crystal	symmetry	theory	electronic permittivity
In1 La2 N3	C2/c	ML-r2SCANh	7.4